A machine-learned model estimated all of the following values to approximate the stated functional; they are not calculations or measurements. Some random noise has been added.

[ML-predicted hybrid DFT (HSE06)] The binding energy (positive if they attract) (between neutral defects) for a substitutional C impurity at the Be site next to a substitutional Mg impurity at the Be site in bromellite (BeO) is 1.2 eV.
For the binding energy (positive if they attract) (between neutral defects) of a Sr-on-Si substitution neighboring a Ni-on-Si substitution in tetragonal zirconium(IV) silicate (I4_1/amd), ML-predicted hybrid DFT (HSE06) yields 0.3 eV.
Evaluating the pair binding energy (neutral pair from neutral constituents, energy released on pairing) for palladium at an interstitial site neighboring a substitutional oxygen atom in Si with ML-predicted hybrid DFT (HSE06) gives 2.13 eV.
Q: What is the ML-predicted DFT (r2SCAN) segregation energy (final minus initial energy as the dopant leaves the semiconductor interior for the best interface site) for the Pt₂Si/Si (111) heterointerface hosting Sb at a site normally held by Si (remark: an idealized interface)? A: -0.70 eV.
The short answer is that the ML-predicted hybrid DFT (HSE06) binding energy E_b for neutral defects (energy cost of separating the pair) for a pair made of Cu on the Zn site and a Nb interstitial in B4 ZnO is about 3.9 eV.
Checked the ML-predicted hybrid DFT (HSE06) complex binding energy for neutral pair from neutral constituents (isolated defects minus complex) for Ru on a lattice site paired with the vanadium interstitial in diamond cubic Si (No. 227) and got 1.78 eV.
